- BiSnTe2Br (space group Pnma), (001) surface: ML-r2SCAN+rVV10 ionization potential 5.48 eV
- Sr0.5Ca0.5TiO3/Ba0.5Ca0.5TiO3 on YScO3(001): an ML model of a dielectric-dependent hybrid with spin–orbit coupling (remark: this method failed a lab check) hole barrier from the first layer into the second -0.02 eV
- Ca₄FeTl₂Te₆F₄ (space group Pnma): ML-r2SCAN formation energy -1.95 eV/atom
- amorphous Ti71Hf21Al8 oxide: ML-r2SCAN (remark: a learned potential made the glass) static dielectric constant 25.5
- Sr0.5Pb0.5HfO3/AgSbO3 on KTaO3(001): an ML model of a dielectric-dependent hybrid with spin–orbit coupling (remark: this method failed a lab check) hole barrier from the first layer into the second 0.24 eV
- La2Ta2Nb2N4O7 (space group Pmc21): ML-r2SCAN mean linear thermal expansion at 300 K 7.0 ppm/K
- NaLa4GaO8 (space group Cmmm): ML-HSE06 predicted band gap 4.34 eV
- CsRbMgSn (space group Amm2): ML-r2SCAN and r2SCAN+rVV10 electronic permittivity 9.3
- Bi₃Fe/amorphous hafnium silicate gate stack, with 7 O/nm² at the interface: ML-r2SCAN (remark: a learned potential made the glass) unrelaxed work of separation 1.42 J/m²
- Ni₂₉Ir₂O₃₂ (space group C2/m): ML-r2SCAN+U and HSE06 static dielectric constant 11.0
- amorphous Sc0.9Ge0.1O0.94N0.4 on GaN: ML-r2SCAN with hybrid band edges (remark: a learned potential made the glass; this method failed a lab check) electron barrier 1.18 eV
- amorphous S₀.₅₁Ge₀.₃₉Sb₀.₁: an ML model of a learned potential density 3.67 g/cm³
- Zr₂Ni on top of zinc oxide (101̄0): ML-r2SCAN interface energy -4.21 J/m²
- β-Al0.75In0.5Ga0.75O3/β-Al1.5Ga0.5O3 on β-Al0.25Ga1.75O3(010): an ML model of a dielectric-dependent hybrid with spin–orbit coupling (remark: this method failed a lab check) hole barrier from the first layer into the second 0.21 eV
- amorphous Te₀.₈₂Ge₀.₁₈: ML-r2SCAN+D3 (remark: a learned potential made the glass) predicted gap without tail states 0.92 eV
- TiW₅Cr₂ (space group R3̄m): ML-r2SCAN bulk modulus 269 GPa
- MgS0.8125Se0.1875/GaAs on GaAs(001): ML-HSE06 with spin–orbit coupling (remark: this method failed a lab check) electron barrier from the first layer into the second -0.48 eV
- Y₈Sn₂Ge₃Te₅P₂ (space group P4/nmm): ML-HSE06 predicted band gap 0.00 eV
- amorphous SiO₂/HfO₂ stack with an oxide layer whose cations are 75% molybdenum and 25% magnesium: ML-r2SCAN (remark: a learned potential made the glass; this method failed a lab check; the HfO2 is largely crystalline) threshold shift -0.246 V
- (101) BaAu₂S₂ surface (space group I4₁/amd), from the bulk band edges: ML-r2SCAN+rVV10 ionization potential 4.42 eV
- ZnScFeO₄ (space group R3m): ML-r2SCAN+rVV10 predicted band gap 1.48 eV
- (111) Bi₂Pd(SeO₃)₄ surface (space group P2₁/c): ML-r2SCAN ionization potential 5.81 eV
- (001) Sn₃Pd₂Ga₉ surface (space group Immm): ML-r2SCAN work function 4.37 eV
- GeS₂ (space group R3̄m), Co at the Ge position: ML-HSE06 (remark: further charges may be stable) transition level above valence band (0/-1) 0.83 eV
- FeSbO3 (space group Pmm2): ML-r2SCAN+U (remark: without LO-TO splitting) highest zone-center phonon 708 cm-1
- fcc silver(100)/cubic gallium nitride (111)A junction: ML-r2SCAN+rVV10 (remark: this method failed a lab check) work of separation 1.76 J/m²
- C13H18N2O4 (space group P63/m), Cl on O's site: ML-r2SCAN with HSE06 band edges (remark: further charges may be stable) transition level above valence band (+1/0) 2.31 eV
- (100) Y₂CoTi₂N₅ surface (space group C2/m): ML-r2SCAN work function 3.12 eV
- Pb₀.₅Ba₀.₅TiO₃/lead zirconate heterostructure, coherently strained to (001)-oriented Ba₀.₅Sr₀.₅ZrO₃: an ML model of a dielectric-dependent hybrid with spin–orbit coupling (remark: this method failed a lab check) electron barrier from the first layer into the second 0.98 eV
- amorphous Ge0.7Hf0.3O2 on monolayer WS2: ML-r2SCAN with hybrid band edges (remark: a learned potential made the glass; this method failed a lab check) electron barrier 0.70 eV
- Eu₃Cu₈Sn₄ (space group P6₃mc): ML-r2SCAN bulk modulus 77 GPa
- Sr₂Ir₃CuGa₄ (space group P4̄m2): ML-r2SCAN predicted band gap 0.00 eV